Estimated by a model fitted to DFT

[ML-estimated r2SCAN+rVV10] body-centered cubic Mo(110)/cubic AlAs(110) interface (remark: this method failed a lab check: work of separation): work of separation = 2.68 J/m²
[ML-estimated r2SCAN+rVV10] trigonal Se(10-10)/monoclinic HfO2(10-1) interface: work of separation = 0.5 J/m²
[ML-estimated r2SCAN+rVV10] cubic Laves phase YRh2(100)/orthorhombic Pd7Se4(100) interface: work of separation = 3.71 J/m²
[ML-estimated r2SCAN+rVV10] film of Pb(111) on Nb2O5(110) (B-type pentoxide structure) (remark: this method failed a lab check: a work of adhesion's change between two substrates): work of separation = 0.52 J/m²
[ML-estimated r2SCAN+rVV10] Fd-3m LuIr2(111) on Fm-3m NaI(100) (remark: this method failed a lab check: work of separation): work of separation = 0.87 J/m²
[ML-estimated r2SCAN+rVV10] fcc Cu(100)/monoclinic HfSe3(001) interface (remark: this method failed a lab check: work of separation): work of separation = 1.36 J/m²
[ML-estimated r2SCAN+rVV10] orthorhombic Cu3Sn(001)/face-centered cubic Rh(111) interface: work of separation = 3.27 J/m²
[ML-estimated r2SCAN+rVV10] tetragonal NbP(101)/hexagonal Pt2B(0001) interface: work of separation = 3.43 J/m²
[ML-estimated r2SCAN+rVV10] trigonal TiS2(0001)/rhombohedral CrGeTe3(0001) interface: work of separation = 0.31 J/m²
[ML-estimated r2SCAN+rVV10] 413 MAX phase AlTi4N3(0001)/tetragonal PbF4(001) interface (remark: this method failed a lab check: work of separation): work of separation = 8.33 J/m²
[ML-estimated r2SCAN+rVV10] hexagonal Hf(10-10)/orthorhombic CuTe(001) interface: work of separation = 1.92 J/m²
[ML-estimated r2SCAN+rVV10] α-Ga(001)/cubic GaP(110) interface (remark: this method failed a lab check: work of separation): work of separation = 0.96 J/m²
[ML-estimated r2SCAN+rVV10] orthorhombic Cu3Sn(021)/cubic La(111) interface: work of separation = 2.38 J/m²
[ML-estimated r2SCAN+rVV10] TiSi2(010) (Cmcm)/β-Co(100) interface: work of separation = 5.81 J/m²
[ML-estimated r2SCAN+rVV10] cubic K2Se(111)/rhombohedral RbLuSe2(10-14) interface: work of separation = 0.33 J/m²
[ML-estimated r2SCAN+rVV10] monoclinic Pt6Si5(001)/cubic HfO2(111) interface (remark: this method failed a lab check: work of separation): work of separation = 1.48 J/m²
[ML-estimated r2SCAN+rVV10] CuPd(110) on YVO4(110) (zircon structure) (remark: this method failed a lab check: a work of adhesion's change between two substrates): work of separation = 0.83 J/m²
[ML-estimated r2SCAN+rVV10] body-centered cubic Li(100)/quartz-type AlAsO4(01-12) interface (remark: this method failed a lab check: work of separation): work of separation = 2.98 J/m²
[ML-estimated r2SCAN+rVV10] I4/mcm Mo5Si3(110) on Pm-3m ScF3(110) (remark: this method failed a lab check: work of separation): work of separation = 0.83 J/m²
[ML-estimated r2SCAN+rVV10] body-centered cubic Ra(110)/cubic ZrN(100) interface: work of separation = 0.74 J/m²
[ML-estimated r2SCAN+rVV10] β-DyH2(111)/rhombohedral RbLuSe2(0001) interface (remark: this method failed a lab check: work of separation): work of separation = 0.16 J/m²
[ML-estimated r2SCAN+rVV10] P4/mmm CoPt(101) on P-3m1 MgAl2C2(0001) (remark: this method failed a lab check: work of separation): work of separation = 2.17 J/m²
[ML-estimated r2SCAN+rVV10] Fm-3m Co2FeAl(110) on C2/c Pd5B2(100): work of separation = 3.59 J/m²
[ML-estimated r2SCAN+rVV10] P63/mmc Ti3Al(10-10) on Fdd2 PtF4(010) (remark: this method failed a lab check: work of separation): work of separation = 7.08 J/m²
[ML-estimated r2SCAN+rVV10] PbFCl-type LaSF(001)/tetragonal InGaSb2(001) [zincblende (100)] interface: work of separation = 0.42 J/m²
[ML-estimated r2SCAN+rVV10] Cu3Au-type NbIr3(111)/hexagonal NbSi2(0001) interface: work of separation = 5.2 J/m²
[ML-estimated r2SCAN+rVV10] Im-3m Ir3Ge7(110) on Pm-3m CsPbBr3(110) (remark: this method failed a lab check: work of separation): work of separation = 0.85 J/m²
[ML-estimated r2SCAN+rVV10] half-Heusler NbFeSb(110)/half-Heusler ZrCoBi(100) interface: work of separation = 2.39 J/m²
[ML-estimated r2SCAN+rVV10] film of AgMg(110) on W5Si3(101) (W5Si3 structure) (remark: this method has passed no lab check, and failed one on pairs that react): work of separation = 2.51 J/m²
[ML-estimated r2SCAN+rVV10] body-centered cubic W(110)/orthorhombic Pd3B(110) interface: work of separation = 4.31 J/m²
[ML-estimated r2SCAN+rVV10] orthorhombic SrSn(010)/body-centered cubic Mo(110) interface: work of separation = 1.81 J/m²
[ML-estimated r2SCAN+rVV10] orthorhombic YSi(111)/cubic LaAlO3(110) interface (remark: this method failed a lab check: work of separation): work of separation = 1.54 J/m²